Surrogate-model predictions

{"formula": "monoclinic HfO2", "sg": "P21/c", "case": "Ca_Hf-Co_i complex", "xc": "ML-HSE06", "binding energy (positive if they attract) (Ca_Hf(-2) + Co_i(+3) → Ca_Hf–Co_i(+1)) [eV]": 2.08}
{"formula": "wurtzite GaN", "case": "vacancy on the Ga sublattice next to an extra Li atom between lattice sites", "xc": "ML-HSE06", "association energy for v_Ga(-1) + Li_i(+1) → v_Ga–Li_i(0) [eV]": 1.84}
{"formula": "4H-SiC", "case": "Sc on the Si site paired with interstitial Co", "xc": "ML-estimated HSE06", "fixed-charge binding energy (q = -1) [eV]": 0.58}